Estimated by a model fitted to DFT

| Crystal | Theory | Remark | Result |
|---|---|---|---|
| NdAlO3(11-20) covered by Rh2O3(010) | surrogate r2SCAN+rVV10 | - | work of interfacial separation 2.5 J m-2 |
| SrIn2P2(0001) covered by PbS(111) | surrogate r2SCAN+rVV10 | - | work of interfacial separation 0.8 J m-2 |
| F-43m TiPtGe(100) on Fm-3m GeTe(100) | surrogate r2SCAN+rVV10 | - | work of interfacial separation 1.9 J m-2 |
| RuAl(100) covered by Nb(110) | surrogate r2SCAN+rVV10 | - | work of interfacial separation 5.5 J m-2 |
| Cmcm Zr3AlN(001) on Fm-3m CaF2(111) | surrogate r2SCAN+rVV10 | this method failed a lab check: work of separation | work of interfacial separation 0.7 J m-2 |
| Co(0001) bonded to Pd-terminated delafossite-structured PdCoO2(0001) | surrogate r2SCAN+rVV10 | this method has passed no lab check, and failed one on pairs that react | work of separation (WoS) 4.9 J m-2 |
| Nb4AlC3(0001) covered by MnGa(001) | surrogate r2SCAN+rVV10 | - | work of interfacial separation 4.3 J m-2 |
| MgCl2(0001) covered by Zn2SnO4(100) [spinel (110)] | surrogate r2SCAN+rVV10 | - | work of interfacial separation 0.3 J m-2 |
| TbHg(100) covered by NbAs2(20-1) | surrogate r2SCAN+rVV10 | - | work of interfacial separation 2.9 J m-2 |
| Pm-3n W(110) on Fm-3m NdN(100) | surrogate r2SCAN+rVV10 | this method failed a lab check: work of separation | work of interfacial separation 2.6 J m-2 |
| ZrW2(110) covered by PdCu3(100) | surrogate r2SCAN+rVV10 | - | work of interfacial separation 4.3 J m-2 |
| Pbcn W2C(101) on Cmcm DyCl3(010) | surrogate r2SCAN+rVV10 | this method failed a lab check: work of separation | work of interfacial separation 1.1 J m-2 |
| CdSiAs2(110) covered by Sr(10-11) | surrogate r2SCAN+rVV10 | this method failed a lab check: work of separation | work of interfacial separation 1.6 J m-2 |
| CaSnF6(01-12) covered by CdP2(110) | surrogate r2SCAN+rVV10 | - | work of interfacial separation 0.5 J m-2 |
| CaUO4(01-12) covered by Gd2BiO2(001) | surrogate r2SCAN+rVV10 | this method failed a lab check: work of separation | work of interfacial separation 2.7 J m-2 |
| Zr5Si3(10-11) covered by Ta2Si(101) | surrogate r2SCAN+rVV10 | - | work of interfacial separation 4.2 J m-2 |
| P4/mbm V3B2(100) on P63/mmc Sm(0001) | surrogate r2SCAN+rVV10 | - | work of interfacial separation 3.4 J m-2 |
| Pd7Se4(010) covered by ScGe2(010) | surrogate r2SCAN+rVV10 | - | work of interfacial separation 2.8 J m-2 |
| Fm-3m ZrN(100) on P213 FeSi(100) | surrogate r2SCAN+rVV10 | this method failed a lab check: work of separation | work of interfacial separation 3.8 J m-2 |
| Pm-3m FeNi3(111) on P-3m1 Ba5Nb4O15(0001) | surrogate r2SCAN+rVV10 | this method failed a lab check: work of separation | work of interfacial separation 0.7 J m-2 |
| P21/c Co2Al9(001) on P63/mmc Ti2AlN(0001) | surrogate r2SCAN+rVV10 | - | work of interfacial separation 4.2 J m-2 |
| SrTiO3(100) covered by LaSF(101) | surrogate r2SCAN+rVV10 | - | work of interfacial separation 1 J m-2 |
| P63/mmc NiSb(10-11) on P63/mmc SrAgP(10-10) | surrogate r2SCAN+rVV10 | this method failed a lab check: work of separation | work of interfacial separation 1.5 J m-2 |
| TiO2(101) [I4_1/amd] covered by K3P(10-10) | surrogate r2SCAN+rVV10 | - | work of interfacial separation 0.7 J m-2 |
| Mg2Sn(111) covered by PrOI(001) | surrogate r2SCAN+rVV10 | - | work of interfacial separation 0.3 J m-2 |
| Nb4N5(001) covered by Mo3Al2C(100) | surrogate r2SCAN+rVV10 | - | work of interfacial separation 3.6 J m-2 |
| P-4m2 CdZnTe2(001) [zincblende (100)] on Fm-3m CaTe(100) | surrogate r2SCAN+rVV10 | - | work of interfacial separation 0.6 J m-2 |
| ZnO(0001)A covered by Pa(101) | surrogate r2SCAN+rVV10 | this method failed a lab check: work of separation | work of interfacial separation 4.5 J m-2 |
| ThSe2(100) covered by MgSb2O6(100) | surrogate r2SCAN+rVV10 | - | work of interfacial separation 0.8 J m-2 |
| Ccce AuSn4(010) on Fm-3m GeTe(100) | surrogate r2SCAN+rVV10 | this method failed a lab check: work of separation | work of interfacial separation 0.6 J m-2 |
| Ca4P2O(001) covered by HfN(100) | surrogate r2SCAN+rVV10 | this method failed a lab check: work of separation | work of interfacial separation 0.9 J m-2 |
| CrCl3(0001) covered by Sb2Te(0001) | surrogate r2SCAN+rVV10 | this method failed a lab check: work of separation | work of interfacial separation 0.2 J m-2 |